# Values estimated by a neural network (not simulated directly)

According to ML-r2SCAN, quasi-harmonic to first order, NbNiRu in Pnma has a mean linear thermal expansion at 300 K by r2SCAN of 8.0 10⁻⁶/K. According to ML-r2SCAN, quasi-harmonic to first order, Mg3In2SnPd4Pt2 in P21/c has a mean linear thermal expansion at 300 K by r2SCAN of 15.5 10⁻⁶/K. At the ML-r2SCAN+rVV10, quasi-harmonic to first order level, In2GaSb3 in F-43m shows a mean linear thermal expansion at 300 K by r2SCAN of 5.9 10⁻⁶/K. At the ML-DFT (r2SCAN) level, In4W6N9 in P-6m2 shows a mean linear thermal expansion at 300 K of 7.2 ppm/K. At the ML-r2SCAN+rVV10, quasi-harmonic to first order level, Ba2In3Sb3P4 in F-43m shows a mean linear thermal expansion at 300 K by r2SCAN of 9.1 10⁻⁶/K. According to ML-DFT (r2SCAN), Al2YCu in I4mm has a mean linear thermal expansion at 300 K of 12.4 ppm/K. According to ML-r2SCAN, quasi-harmonic to first order, Fe2Rh3 in C2/m has a mean linear thermal expansion at 300 K by r2SCAN of 10.1 10⁻⁶/K. At the ML-r2SCAN+rVV10 level, ordered InSb0.125P0.875 in Pnnm shows a mean linear thermal expansion at 300 K of 5.1 ppm/K. According to ML-DFT (r2SCAN), Ca4IrO6 in R-3c has a mean linear thermal expansion at 300 K of 12.0 ppm/K. At the ML-DFT (r2SCAN) level, TaPdPt2 in Pmmn shows a mean linear thermal expansion at 300 K of 8.3 ppm/K. At the ML-DFT (r2SCAN) level, Zn3Al in Fm-3m shows a mean linear thermal expansion at 300 K of 25.9 ppm/K. At the ML-DFT (r2SCAN) level, LiSrB2 in I4/mmm shows a mean linear thermal expansion at 300 K of 17.8 ppm/K. According to ML-r2SCAN+rVV10, ordered Mg0.125Cd0.875O in F-43m has a mean linear thermal expansion at 300 K of 2.4 ppm/K. At the ML-r2SCAN, quasi-harmonic to first order level, Al3Ga2 in P-31m shows a mean linear thermal expansion at 300 K by r2SCAN of 21.5 10⁻⁶/K. At the ML-r2SCAN, quasi-harmonic to first order level, FeCo9Mo3Ru3 in Fm-3m shows a mean linear thermal expansion at 300 K by r2SCAN of 8.8 10⁻⁶/K. At the ML-r2SCAN, quasi-harmonic to first order level, DyIr6B4 in P6/mmm shows a mean linear thermal expansion at 300 K by r2SCAN of 6.1 10⁻⁶/K.